Surrogate-model predictions for materials that may not exist

We ran ML-DFT-r2SCAN on a-ZrO2 with a Pt3Cr overlayer, with 2 O/nm² at the interface (remark: a learned potential made the glass) and found that its work per unit area to separate the interface without relaxation is 2.5 J/m^2.
We ran ML-DFT-r2SCAN on crystalline Cr3Nb on amorphous ZrO2 with 7 O/nm² between them (remark: a learned potential made the glass) and found that its work per unit area to separate the interface without relaxation is 2.9 J/m^2.
We ran ML-DFT-r2SCAN on crystalline MoAlN2 on amorphous ZrO2 (remark: a learned potential made the glass) and found that its work per unit area to separate the interface without relaxation is 2.8 J/m^2.
When a-Al2O3 with a crystalline TaYN2 overlayer is calculated with ML-DFT-r2SCAN (remark: a learned potential made the glass), the work per unit area to separate the interface without relaxation is 1.7 J/m^2.
We ran ML-DFT-r2SCAN on a-HfO2 with a Bi3Ta overlayer (remark: a learned potential made the glass) and found that its work per unit area to separate the interface without relaxation is 0.3 J/m^2.
When a-HfSiO4 with a crystalline Ta3NbC4 overlayer, with 4.5 O/nm² at the interface is calculated with ML-DFT-r2SCAN (remark: a learned potential made the glass), the work per unit area to separate the interface without relaxation is 1.9 J/m^2.
We ran ML-DFT-r2SCAN on a-Al2O3 with a largely disordered In overlayer, with 2 O/nm² at the interface (remark: a learned potential made the glass) and found that its work per unit area to separate the interface without relaxation is 1.7 J/m^2.
When a-HfSiO4 with a crystalline ZrMoC2 overlayer, with 2 O/nm² at the interface is calculated with ML-DFT-r2SCAN (remark: a learned potential made the glass), the work per unit area to separate the interface without relaxation is 2.2 J/m^2.
When a-Al2O3 with a crystalline TaTc overlayer, with 2 O/nm² at the interface is calculated with ML-DFT-r2SCAN (remark: a learned potential made the glass), the work per unit area to separate the interface without relaxation is 2.4 J/m^2.
We ran ML-DFT-r2SCAN on a-ZrO2 with a crystalline Ni3Ru overlayer, with 4.5 O/nm² at the interface (remark: a learned potential made the glass) and found that its work per unit area to separate the interface without relaxation is 2.2 J/m^2.
When a-HfO2 with an Y3Mo overlayer is calculated with ML-DFT-r2SCAN (remark: a learned potential made the glass), the work per unit area to separate the interface without relaxation is 3.6 J/m^2.
When a-HfO2 with a crystalline MoAlN2 overlayer is calculated with ML-DFT-r2SCAN (remark: a learned potential made the glass), the work per unit area to separate the interface without relaxation is 2.7 J/m^2.
When Bi3Ba on amorphous HfSiO4 with 7 O/nm² between them is calculated with ML-DFT-r2SCAN (remark: a learned potential made the glass), the work per unit area to separate the interface without relaxation is 2.0 J/m^2.
We ran ML-DFT-r2SCAN on a-HfSiO4 with a Mg3Be overlayer (remark: a learned potential made the glass) and found that its work per unit area to separate the interface without relaxation is 1.5 J/m^2.
We ran ML-DFT-r2SCAN on a-HfO2 with a crystalline TaWN2 overlayer (remark: a learned potential made the glass) and found that its work per unit area to separate the interface without relaxation is 1.4 J/m^2.
We ran ML-DFT-r2SCAN on a-Al2O3 with a Mg3Fe overlayer (remark: a learned potential made the glass) and found that its work per unit area to separate the interface without relaxation is 1.5 J/m^2.